ML estimates for materials that may not exist (not first-principles results):

HgCu₂GeSeS₃ [Cm], Li in an interstitial position (Liᵢ)
functional: ML-HSE06 hybrid DFT
remark: further charges may be stable
(0/1+) defect level above the top of the valence band: 0.93 eV

WYN₃ [P2₁/m], H in an interstitial position (Hᵢ)
functional: ML-r2SCAN with HSE06 band edges
remark: further charges may be stable
(0/1+) defect level above the top of the valence band: 2.31 eV

BaB₂Se₆ [Cmce], Sb substituting for Se (Sb(Se))
functional: ML-HSE06 hybrid DFT
remark: further charges may be stable
(0/1+) defect level above the top of the valence band: 0.96 eV

Ca₂BaAs₂ [P3̄m1], Dy substituting for Ba (Dy(Ba))
functional: ML-HSE06 hybrid DFT
remark: further charges may be stable; 4f levels left out
(0/1+) defect level above the top of the valence band: 2.05 eV

DyNaSe₂ [R3̄m], N substituting for Se (N(Se))
functional: ML-HSE06 hybrid DFT
remark: further charges may be stable; 4f levels left out
(0/1+) defect level above the top of the valence band: 0.26 eV

CaMgSi [Pnma], Zr on Si's site
functional: ML-HSE06 hybrid DFT
remark: further charges may be stable
(0/1+) defect level above the top of the valence band: 0.06 eV

AlK₂RbAs₂ [Ibam], Eu substituting for Rb (Eu(Rb))
functional: ML-DD-RSH-CAM
remark: further charges may be stable
(0/1+) defect level above the top of the valence band: 1.45 eV

Li4MoO5 [I4/m], Mo vacancy
functional: ML-r2SCAN with HSE06 band edges
remark: further charges may be stable
(0/1+) defect level above the top of the valence band: 1.68 eV

GeSe2 [P21/c], Mn on Ge's site
functional: ML-DD-RSH-CAM
remark: further charges may be stable
(0/1+) defect level above the top of the valence band: 0.10 eV

Mg2Ge3O8 [C2/m], Li on Mg's site
functional: ML-HSE06 hybrid DFT
remark: further charges may be stable
(0/1+) defect level above the top of the valence band: 0.32 eV

Te₁₅SeO₄₈ [R3̄], I substituting for Se (I(Se))
functional: ML-HSE06 hybrid DFT
remark: further charges may be stable
(0/1+) defect level above the top of the valence band: 1.75 eV

ZrSiO₄ [I4₁/a], interstitial O (Oᵢ)
functional: ML-r2SCAN with HSE06 band edges
remark: further charges may be stable
(0/1+) defect level above the top of the valence band: 1.13 eV

Na2ZnGeS4 [I-4], S vacancy
functional: ML-r2SCAN with HSE06 band edges
remark: further charges may be stable
(0/1+) defect level above the top of the valence band: 1.16 eV

Ga₄Al₂Mg₃C₆ [P3̄m1], C-on-Ga antisite defect (C(Ga))
functional: ML-r2SCAN with HSE06 band edges
remark: further charges may be stable
(0/1+) defect level above the top of the valence band: 1.40 eV

ZnF2 [P42/mnm], Fe on Zn's site
functional: ML-r2SCAN with HSE06 band edges
remark: further charges may be stable
(0/1+) defect level above the top of the valence band: 3.76 eV

CsNbB2O6 [Pmn21], La on Cs's site
functional: ML-r2SCAN with HSE06 band edges
remark: further charges may be stable
(0/1+) defect level above the top of the valence band: 4.32 eV